In place of calculations or measurements, all entries below give a machine-learned model's estimate of what the named method would yield. Some random noise has been added.

When substitutional Mg at the interface that Ge(001) forms with Hf2Si (remark: an idealized interface) is treated with surrogate r2SCAN, the segregation energy (dopant energy at the best interface site minus that inside the semiconductor) is -2.0 eV.
Surrogate r2SCAN | substitutional B sitting between the Sr (fcc) film and the Ge(001) surface (remark: an idealized interface) | segregation energy | -0.5 eV
The table lists the surrogate r2SCAN segregation energy (energy change on moving the dopant from inside the semiconductor to its most stable interface site) for the Mo interstitial sitting between the Ta5B6 film and the Si(110) surface (remark: an idealized interface) as -0.9 eV.
Based on surrogate r2SCAN, the segregation energy (final minus initial energy as the dopant leaves the semiconductor interior for the best interface site) for interstitial Nb at the TiB2 (AlB2 type)/Si(111) interface (remark: an idealized interface) is estimated at -1.9 eV.
Surrogate r2SCAN predicts the segregation energy per atom (most stable interface position minus a position inside the semiconductor) for an interstitial vanadium atom where ZrAs meets Si(111) (remark: an idealized interface) to be -1.01 eV.
For a system consisting of the Zn interstitial at the CoSi/Ge(111) interface (remark: an idealized interface), the surrogate r2SCAN segregation energy per atom (most stable interface position minus a position inside the semiconductor) is about -1.7 eV.
The entry for a substitutional Mg atom at the interface between Ba and SiGe(110) (remark: an idealized interface) records the surrogate r2SCAN bulk-to-interface segregation energy as -2.17 eV.
In surrogate r2SCAN, the solute segregation energy (energy with the dopant at its preferred interface site less that with it in the semiconductor) associated with the YGa6/Si(001) interface with Al at a site normally held by Si (remark: an idealized interface) is -1.13 eV.
Based on surrogate r2SCAN, the segregation energy per dopant atom for the Sc5Si3/Si(111) heterointerface hosting As substituting for Si (remark: an idealized interface) is estimated at about -1.41 eV.
